Estimated by a model fitted to DFT

We ran surrogate r2SCAN+rVV10 on C2/m CuAl(001) on Pm-3m SrZrO3(100) (remark: this method failed a lab check: work of separation) and found that its work of separation is 1.85 J/m². We ran surrogate r2SCAN+rVV10 on NiGe (011) grown on ZnGeN2 (100) (remark: this method failed a lab check: work of separation) and found that its work of separation is 2.44 J/m². We ran surrogate r2SCAN+rVV10 on InTaO4 (010) grown on ZnO2H2 (101) and found that its work of separation is 0.98 J/m². When hexagonal BN (0001) grown on cubic CuI (111)A is calculated with surrogate r2SCAN+rVV10, the work of separation is 0.25 J/m².